Estimated by a model fitted to DFT

| compound | method | work of separation [J m⁻²] |
|---|---|---|
| Fm-3m MnSe(100)/P21/c LaTaO4(100) | ML-predicted r²SCAN+rVV10 | 1 |
| Imma Zn2SnO4(100) [spinel (110)]/F-43m SiC(110) | ML-predicted r²SCAN+rVV10 | 2.9 |